Task: estimate the ML-HSE06 result for Gd replacing Tl (Gd_Tl) in Tl2GaAlO4 (I-4, #82) (remark: further charges may be stable; 4f levels left out).
Answer: charge-state transition level (+/0) referenced to the VBM 2.78 eV

Q: What does ML-HSE06 give for Pm on Ba's site in Ba2SiO4 (Pnma) (remark: further charges may be stable; 4f levels left out)?
A: The charge-state transition level (+/0) referenced to the VBM is 5.65 eV.

Q: What does ML-HSE06 give for B vacancy in Ba2B4P13 (P21/c) (remark: further charges may be stable)?
A: The charge-state transition level (+/0) referenced to the VBM is 0.60 eV.

Q: What does ML-HSE06 give for a missing N atom (Va_N) in Ga26VN27 (Fm-3m, #225) (remark: further charges may be stable)?
A: The charge-state transition level (+/0) referenced to the VBM is 1.78 eV.

Q: What does ML-r2SCAN with HSE06 band edges give for W replacing Nb (W_Nb) in Li4Ta3NbO12 (R3, #146) (remark: further charges may be stable)?
A: The charge-state transition level (+/0) referenced to the VBM is 4.18 eV.

Q: What does ML-r2SCAN with HSE06 band edges give for a native S interstitial (S_i) in Sc4TeS5 (C2/m, #12) (remark: further charges may be stable)?
A: The charge-state transition level (+/0) referenced to the VBM is 0.23 eV.

Task: estimate the ML-r2SCAN with HSE06 band edges result for P replacing S (P_S) in Na3Au5S4 (Ccc2, #37) (remark: further charges may be stable).
Answer: charge-state transition level (+/0) referenced to the VBM 0.26 eV

Task: estimate the ML-DD-RSH-CAM result for antisite Se on the Ge sublattice (Se_Ge) in Ge2SeS3 (P4/n, #85) (remark: further charges may be stable).
Answer: charge-state transition level (+/0) referenced to the VBM 1.10 eV